# Predictions of a model fitted to DFT for possibly hypothetical materials (not calculations)

Q: What does ML-r²SCAN+U give for ThCo$_3$O$_6$ (#146)?
A: The average electron effective mass is 2.0 mₑ.

Q: What does ML-r²SCAN+U give for PtNiCo$_2$O$_6$ (#164)?
A: The average electron effective mass is 2.1 mₑ.

Task: estimate the ML-r²SCAN+rVV10 result for TcPHI$_2$Cl$_{12}$ (#2).
Answer: average electron effective mass 12 mₑ

Task: estimate the ML-r²SCAN+rVV10 result for SnCd$_2$Cs$_3$Cl$_9$ (#164).
Answer: average electron effective mass 0.3 mₑ